Estimates, from a fitted model

# ML-estimated stiffness coefficient C33 [GPa]; ML-estimated Debye temperature θ_D [K]
AlTe | 50.0, 199
intermetallic MgIn2 | 67, 176
CdClF | 59, 239
potassium rubidium chromium oxide KRb3Cr2O8 | 51, 248
TlInTe0.2Se1.8 | 70, 147
Cs3Ni5Br4Cl9 | 42.4, 165
rubidium cobalt chloride Rb3CoCl5 (I4/mcm, tetragonal) | 29.2, 175
manganese germanide Mn3.8Ge0.2 | 190, 429